Estimates, from a fitted model

For each compound: ML-estimated band gap E_g [eV]; ML-estimated thermal conductivity [W/(m K)]; ML-estimated average atomic volume [Å³]; ML-estimated Young's modulus E [GPa]; ML-estimated static dielectric constant
Cs<sub>2</sub>AgBi<sub>0.86</sub>Sb<sub>0.14</sub>Br<sub>6</sub>: 2.14, 0.35, 36.2, 23.2, 13
ordered Ca<sub>0.5</sub>Ba<sub>0.5</sub>O: 5.04, 3.0, 17.48, 129, 25
Zn<sub>4</sub>Mn<sub>0.75</sub>Cd<sub>0.25</sub>Se<sub>5</sub>: 2.69, 3.4, 23.3, 64, 10
In0.9Y0.1CrO3: 2.70, 3.8, 10.61, 241, 26
La<sub>0.26</sub>Pr<sub>0.74</sub>B<sub>3</sub>O<sub>6</sub>: 7.02, 3.5, 10.50, 148, 9
K<sub>2</sub>Zn<sub>2.85</sub>Hg<sub>0.15</sub>Se<sub>4</sub>: 2.74, 0.9, 25.8, 40.9, 10
Na<sub>2</sub>ZnSb<sub>2</sub>S<sub>5</sub>: 2.10, 0.9, 23.9, 36.1, 19
YOF<sub>0.4</sub>H<sub>0.6</sub>: 4.57, 3.4, 12.84, 159, 13
V2Ni0.25Co0.75P2O10: 1.97, 3.1, 11.40, 142, 9
Cs<sub>3</sub>Ta<sub>2</sub>HS<sub>11</sub> [Cc]: 2.27, 0.76, 27.6, 18.4, 7.6
La2HfIn2N2O5: 2.45, 2.5, 14.20, 190, 33
RbDy<sub>2</sub>Cu<sub>3</sub>S<sub>5</sub>: 2.13, 1.0, 20.7, 81, 13
Sm<sub>0.95</sub>Nd<sub>0.05</sub>N<sub>0.94</sub>: 1.32, 3.9, 16.17, 221, 53
Ba<sub>0.9</sub>Sr<sub>0.1</sub>S: 3.70, 2.7, 32.0, 66, 12
Ca<sub>2</sub>SmAlS<sub>5</sub>: 3.20, 1.2, 22.2, 79, 15
Sn<sub>0.09</sub>Cd<sub>0.91</sub>Se: 1.79, 2.1, 28.0, 40.9, 11
Nd<sub>4</sub>Ti<sub>0.3</sub>Hf<sub>0.7</sub>Se<sub>4</sub>O<sub>4</sub>: 0.83, 1.4, 20.3, 106, 24
Ba<sub>2.67</sub>La<sub>0.33</sub>Si<sub>0.45</sub>Bi<sub>2.55</sub>Se<sub>8</sub>: 1.00, 0.39, 30.4, 48.1, 45
Rb4(NaS5)3: 2.41, 0.9, 26.8, 21.0, 7.3
Tb<sub>2</sub>SiS<sub>5</sub>: 2.66, 1.5, 21.2, 87, 14
Sm<sub>2</sub>Zr<sub>1.85</sub>Si<sub>0.15</sub>S<sub>7</sub>: 1.75, 1.0, 21.3, 97, 29
Dy3Co0.1Ga0.9S6: 2.39, 1.4, 22.1, 86, 14
Ca2CuMoO6: 1.93, 2.2, 11.87, 145, 20
ClF0.5O0.5V [Pmmn]: 2.09, 3.3, 17.02, 54, 6.0